These calculated values have been blurred a little, so none is exact.

With the approximate DFT-HSE06 functional, the metastable (+/2+) double donor level below the conduction band for a defect pair of H at an interstitial site and Si replacing Zn in wurtzite ZnO (P6_3mc, no. 186) works out to 1.67 eV.
For As substituting for P at the In0.5Al0.5P/In0.5Ga0.5P(001) heterointerface (1.55×10¹⁴ atoms/cm²), the interfacial segregation energy relative to bulk In0.5Ga0.5P at the approximate DFT-HSE06 level of theory is 0.1 eV.
What does approximate r2SCAN (VASP, relaxed, force limit: 0.01) give for the E_seg relative to the bulk of an amorphous Ti0.62(Si,Ge)0.38 contact on Si0.5Ge0.5 (sample 1) with P in place of the plane-1 Si atom at site 3 (adjacent to 2 Ti, 1 Ge and 2 Si)? -1.31 eV.
Note that the approximate DFT-HSE06 association energy (> 0 is attractive) for neutral pair from neutral constituents for a defect pair of a substitutional Mg dopant and a substitutional As dopant in C (Fd-3m, no. 227) is about 5.86 eV.
The association energy (> 0 is attractive) for (Nb_{W}–H_{i})⁰ from Nb_{W}⁻ + H_{i}⁺ for a defect pair of H at an interstitial site and Nb replacing W in 2H-WS2, according to approximate DFT-r2SCAN, is about 0.54 eV.
For the conduction band offset E_c(BN) − E_c(SrZn2As2) of BN(110) (F-43m)/SrZn2As2(0001) (P-3m1), approximate r2SCAN+rVV10 with HSE06 band edges yields 1.26 eV.
With exchange and correlation described by approximate r2SCAN+rVV10, the work of separation for a MgTiO3(0001) (R-3)/Fe2O3(0001) (R-3c) junction is about 2.49 J m-2.
Checked the approximate DFT-HSE06 metastable (−/0) acceptor level above the valence band for a defect pair of Mg replacing Hf and Mg replacing Hf in ferroelectric orthorhombic HfO2 (remark: the host may rearrange around Mg_Hf–Mg_Hf(0)) and got 1.28 eV.
The approximate r2SCAN+rVV10 with HSE06 band edges data give the hole injection barrier for Zr5Te4(110) (I4/m)/SrSe(100) (Fm-3m) (remark: this method failed a lab check: a barrier's change between two metals on one substrate) as 1.92 eV.
Approximate DFT-HSE06 predicts the E_rel (As site, GaAs interior, main interface site = 0) for oxygen substituted for arsenic or phosphorus at the interface between In0.5Ga0.5P and the GaAs(001) substrate (1.56×10¹⁴ atoms/cm²) to be about 0.49 eV.
Approximate DFT-r2SCAN predicts the GB segregation energy at the energetically preferred site for Pb dissolved in Al at 800 K to be about -1.5 eV.
As for a defect pair of F at an interstitial site and F replacing O in monoclinic ZrO2 (P2_1/c, no. 14) (remark: F_O–F_i can rearrange into a lower defect; the host may rearrange around F_i(0); F_i can rearrange into a lower defect), the association energy (> 0 is attractive) for neutral pair from neutral constituents with approximate DFT-HSE06 comes out at 4.40 eV.
Our approximate DFT-r2SCAN estimate of the ΔE_seg (bulk Ge → interface) for an interstitial fluorine impurity at the film-substrate interface of Si0.5Ge0.5 on Ge(001) (0.78×10¹⁴ atoms/cm²) (remark: the alloy is an ordered stand-in) is -0.3 eV.
Approximate DFT-HSE06 | a defect pair of Ta replacing Hf and Si replacing Hf in HfO2 (Pca2_1, no. 29) | (2−/−) double acceptor level below the conduction band | about 1.32 eV
In the approximate DFT-HSE06 description of a defect pair of Si replacing Al and O replacing N in wurtzite AlN (P6_3mc, no. 186), the association energy (> 0 is attractive) for neutral pair from neutral constituents is about 2.1 eV.
